Machine-learning estimates, not calculations

{"formula": "film of Cd(0001) on Sc-terminated ScB₂(0001) (aluminium diboride type)", "xc": "ML-estimated r2SCAN+rVV10", "remark": "this method has passed no lab check, and failed one on pairs that react", "work of separation (WoS) [J m⁻²]": 2.15}
{"formula": "Cd(0001)/HfMo₂(100)", "xc": "ML-estimated r2SCAN+rVV10", "work of interfacial separation [J m⁻²]": 2.83}